Neural-network predictions for materials that may not exist:

We ran ML-r2SCAN+rVV10 with HSE06 band edges on a ZrC (100) contact to 1L-Bi2Te3 (remark: this method failed a lab check) and found that its n-type barrier height is -0.75 eV. We ran ML-r2SCAN+rVV10 with HSE06 band edges on a Zn (10-10) contact to 1L-MoS2 (remark: this method failed a lab check) and found that its n-type barrier height is 0.47 eV.